Approximate values from a learned model (not calculations)

hexagonal Ba2O(O2) (P63/mmc, no. 194), O–Ba antisite pair, charge: 0
functional: ML-r²SCAN
energy to exchange two nearby atoms: 5.49 eV

Mn5Pd2 (Immm), Pd and Mn on each other's sites, charge: 0
functional: ML-r²SCAN
energy to exchange two nearby atoms: 0.23 eV